MgAl2SSe3 (P1) (at 300 K) was studied in ML-r2SCAN+rVV10, where its tunnelling percent of conductivity equals 0.7.